Estimated by a model fitted to DFT

ML-r²SCAN+rVV10 gives a film of trigonal SrMg₂N₂(0001) on cubic BP(111)B an interfacial work of separation of 2.93 J m⁻². ML-r²SCAN+rVV10 gives TiAl(101) on a B-terminated aluminium diboride-type ZrB₂(0001) substrate (remark: this method has passed no lab check, and failed one on pairs that react) an interfacial work of separation of 5.54 J m⁻². ML-r²SCAN+rVV10 gives a film of hexagonal Zn(0001) on rhombohedral MoS₂(0001) (remark: this method failed a lab check: work of separation) an interfacial work of separation of 0.41 J m⁻². ML-r²SCAN+rVV10 gives Pbcn Mo2C(010) on I4/mmm KrF2(101) (remark: this method failed a lab check: work of separation) an interfacial work of separation of 5.24 J m⁻². ML-r²SCAN+rVV10 predicts that P-3m1 Ag2F(01-11) on I4/mmm WSi2(001) has an interfacial work of separation of 1.92 J m⁻². ML-r²SCAN+rVV10 gives a film of cubic LaMg₂(100) on hexagonal Zr(0001) an interfacial work of separation of 2.25 J m⁻². ML-r²SCAN+rVV10 predicts that a film of cubic Fe(110) on tetragonal HfH₂(101) has an interfacial work of separation of 3.46 J m⁻². ML-r²SCAN+rVV10 gives a film of zinc-blende AlSb(110) on rhombohedral Ca₂AsI(101̄4) an interfacial work of separation of 0.6 J m⁻².